To the reader: each result here is what a machine-learned model estimates the named functional would give, not a calculation or measurement. Some random noise has been added.

System: a vacancy whose nearest neighbours include one C and two Zn in Si; functional: surrogate HSE06; overall cluster binding energy (all species neutral, positive when more stable than the fully separated parts): 3.7 eV.
Note on the defect in germanium made by adding the Ni interstitial to the vacancy-centred In3V cluster: trap binding energy (last interstitial only, all species neutral, positive if trapped) with surrogate HSE06 is 1.2 eV.
Applied to interstitial Al attached to the B3V cluster in Ge (Fd-3m) (remark: all defects neutral), surrogate HSE06 gives the binding energy of the added interstitial as 5.4 eV.
For Na at an interstitial site attached to a vacant site bordered by one P in substitutional positions in Ge, we find the surrogate HSE06 interstitial binding energy (relative to the existing neutral cluster and a distant neutral interstitial, positive if bound) to be 1.7 eV.
Within the surrogate HSE06 approximation, the neutral-pair binding energy (positive when the pair is more stable than its separate neutral parts) for a complex of Sr occupying one Ge site and one As atom in place of a host Ge atom at nearest-neighbour separation in SiGe (F-43m) takes the value 1.3 eV.
Turning to a defect pair in SiGe (F-43m) with Co on the Si sublattice next to a single Sc interstitial, the surrogate HSE06 defect binding energy (pair and separate parts all uncharged, positive means bound) amounts to 1.90 eV.
Here the pair binding strength (energy by which the neutral pair lies below its separate neutral constituents) for the Pd-on-Si substitution and a single Ni atom replacing Ge on neighbouring sites in SiGe, ordered as zinc blende (the real alloy is random) is given by surrogate HSE06 as about 0.9 eV.
Surrogate HSE06 total binding energy (neutral cluster relative to all its separate neutral parts, positive if bound) for a cluster of two S and one Te substituted next to a vacancy in Ge (Fd-3m): about 7.0 eV.
The surrogate HSE06 number for the pair binding strength (energy by which the neutral pair lies below its separate neutral constituents) of Nb on the Ge sublattice and the Zn_i defect side by side in SiGe, ordered as zinc blende (the real alloy is random) is about 1.1 eV.
For the interstitial detachment energy (cost of moving the added interstitial far from the cluster, all species neutral) for a cluster of four Si substituted next to a vacancy in Ge with an extra Ta atom between lattice sites attached, the surrogate HSE06 value is about 4.0 eV.
[surrogate HSE06] The trap binding energy (last interstitial only, all species neutral, positive if trapped) for the Ni_i defect added to the SV cluster in silicon is 3.19 eV.
Our surrogate HSE06 estimate of the neutral binding energy (referenced to the two isolated neutral defects, positive if pairing is favoured) for the Se-on-Si substitution in the first coordination shell of the Pd interstitial in SiGe is about 1.1 eV.
Question: For an interstitial vanadium atom as a nearest neighbour of Mg at a site normally held by Ge in Ge, what is the binding energy (energy released when two neutral defects form a neutral pair) in surrogate HSE06? Answer: 2.0 eV.
For one Ru atom in an interstitial position held at the Be4V cluster in Si (Fd-3m), surrogate HSE06 gives the trapping energy (energy released when the neutral cluster binds one more neutral interstitial) as about 2.6 eV.
